formula & symmetry & case & theory & remark & result \\
\hline
MnSb/a-HfSiO4 stack & - & - & ML-r2SCAN & a learned potential made the glass; this method failed a lab check & gate electrode EWF 4.84 eV \\
amorphous Ta56Al44 oxide & - & - & ML-r2SCAN with HSE06's shift & a learned potential made the glass; this method failed a lab check & estimated optical gap E_opt from Tauc extrapolation 4.87 eV \\
Ba3Sr6SiPt2O15 & P1 & at 300 K & ML-r2SCAN & - & isotopically pure lattice thermal conductivity 1.30 W/m-K \\
hexagonal Zr2RhAl3 intermetallic & P63/mmc, hexagonal & - & ML-r2SCAN & - & plasma frequency 3.06 eV \\